Surrogate-model predictions for known or invented materials:

When CuS(0001)/Mo2N(100) is calculated with ML-r²SCAN+rVV10 (remark: this method failed a lab check), the work of separation is 2.57 J/m2.
We ran ML-r²SCAN+rVV10 on VN(100)/SrMg(100) (remark: this method failed a lab check) and found that its work of separation is 1.50 J/m2.
We ran ML-r²SCAN+rVV10 on Ia-3 La2O3(110) on Fm-3m BaS(100) (remark: this method failed a lab check) and found that its work of separation is 0.68 J/m2.
When Fm-3m PrH2(111) on Cmcm Gd3NbO7(010) is calculated with ML-r²SCAN+rVV10 (remark: this method failed a lab check), the work of separation is 1.04 J/m2.
When Au(111)/LiO(0001) is calculated with ML-r²SCAN+rVV10 (remark: this method failed a lab check), the work of separation is 0.67 J/m2.
When Nb3Pt(100)/PbSe(110) is calculated with ML-r²SCAN+rVV10 (remark: this method failed a lab check), the work of separation is 2.24 J/m2.
We ran ML-r²SCAN+rVV10 on Ho2O3(110)/Sr3BiN(110) (remark: this method failed a lab check) and found that its work of separation is 1.11 J/m2.
We ran ML-r²SCAN+rVV10 on HfRu(110)/ThIr5(10-10) (remark: this method failed a lab check) and found that its work of separation is 4.81 J/m2.
We ran ML-r²SCAN+rVV10 on Nb5Te4(100)/Bi2In4S9(001), fit 2 (remark: this method failed a lab check) and found that its work of separation is 0.38 J/m2.
We ran ML-r²SCAN+rVV10 on SnS2(0001)/Sc2Te3(001) (remark: this method failed a lab check) and found that its work of separation is 0.22 J/m2.
We ran ML-r²SCAN+rVV10 on CaCl2(100)/ZnSiAs2(100) (remark: this method failed a lab check) and found that its work of separation is 0.41 J/m2.
When I41/a CaMoO4(001) on R-3c RhF3(10-14) is calculated with ML-r²SCAN+rVV10 (remark: this method failed a lab check), the work of separation is 1.79 J/m2.
When Pd(110)/zinc-blende BN(110) is calculated with ML-r²SCAN+rVV10 (remark: this method failed a lab check), the work of separation is 1.80 J/m2.
When AlAs(110)/hexagonal MoTe2(0001) is calculated with ML-r²SCAN+rVV10 (remark: this method failed a lab check), the work of separation is 0.26 J/m2.
When PrPt2(111)/Ga2AsP(100) [zincblende (110)] is calculated with ML-r²SCAN+rVV10 (remark: this method failed a lab check), the work of separation is 2.18 J/m2.
When ErAuSn(110)/HfIr3(100) is calculated with ML-r²SCAN+rVV10 (remark: this method failed a lab check), the work of separation is 3.94 J/m2.
When Cu2ZnSnSe4(001)/tetragonal PbTiO3(100) is calculated with ML-r²SCAN+rVV10 (remark: this method failed a lab check), the work of separation is 0.92 J/m2.
When PrHg(110)/Ru(0001), fit 4 is calculated with ML-r²SCAN+rVV10 (remark: this method failed a lab check), the work of separation is 3.18 J/m2.
We ran ML-r²SCAN+rVV10 on ThN(100)/ScAlN2(110) [wurtzite (10-10)] (remark: this method failed a lab check) and found that its work of separation is 1.86 J/m2.
We ran ML-r²SCAN+rVV10 on rhombohedral Ga2O3(0001)/K2Te(111) (remark: this method failed a lab check) and found that its work of separation is 1.06 J/m2.
We ran ML-r²SCAN+rVV10 on InGaO3(0001)/Ti2AlN(0001) (remark: this method failed a lab check) and found that its work of separation is 4.61 J/m2.
We ran ML-r²SCAN+rVV10 on Fm-3m Li2S(110) on Pnma NdScO3(001) (remark: this method failed a lab check) and found that its work of separation is 1.48 J/m2.
We ran ML-r²SCAN+rVV10 on Pm-3m ScPd3(110) on F-43m AgI(100) (remark: this method failed a lab check) and found that its work of separation is 1.59 J/m2.
We ran ML-r²SCAN+rVV10 on I4/mmm In(110) on P4/mbm RbAlF4(001) (remark: this method failed a lab check) and found that its work of separation is 0.16 J/m2.